Crystal & Symmetry & Theory & Predicted energy gap [eV] \\
\hline
orthorhombic GaNi$_{2}$Eu & Cmcm & ML-DFT (r2SCAN) & 0.00 \\